crystal, space group, theory, result
Ga₂HfO₅, Cmcm, ML-r²SCAN, electronic dielectric constant 3.84
BaSnS₂, Pm, ML-r²SCAN, electronic dielectric permittivity ε_el (r2SCAN meta-GGA) 7.87
FeCr₂N₃, C2/m, ML-r²SCAN, electronic dielectric constant 15.1
Sr₃BiFeTi₃O₁₂, P3, ML-PBEsol+U, electronic dielectric constant 6.40
Zn₂Ti₄O₉F₂, P2₁2₁2, ML-r²SCAN, electronic dielectric constant 4.99
CaMgSiS4, Pnma, ML-HSE06, electronic dielectric constant 4.24
SrAcGaPtS₆, P4/nmm, ML-PBE0, electronic dielectric constant 6.47
zinc silicate, Pmma, ML-r²SCAN, electronic dielectric permittivity ε_el (r2SCAN meta-GGA) 3.05
CH₂MgO₃, R-3, ML-HSE06, electronic dielectric constant 2.24
Li₃LuP₂, P-3m1, ML-r²SCAN, electronic dielectric permittivity ε_el (r2SCAN meta-GGA) 9.7
ordered Al₀.₅Ga₀.₅F₃, C2, ML-HSE06, electronic dielectric constant 2.04
LiZrIrGe, F-43m, ML-r²SCAN, electronic dielectric constant 15.7
Mg3Zn2Cd5O10, P4/mmm, ML-r²SCANh, electronic dielectric constant 4.48
ordered Mg₀.₅Cd₀.₅O, P4/m, ML-HSE06, electronic dielectric constant 3.38
K2Se2O7, P1, ML-r²SCAN, electronic dielectric permittivity ε_el (r2SCAN meta-GGA) 2.42
SeCuS2, Pnma, ML-r²SCAN, electronic dielectric permittivity ε_el (r2SCAN meta-GGA) 11.2